ML estimates for materials that may not exist (not simulated directly).

Zn2Si2SbP3 (space group C2); ML-DFT (r2SCAN); estimated lowest direct bandgap: 1.18 eV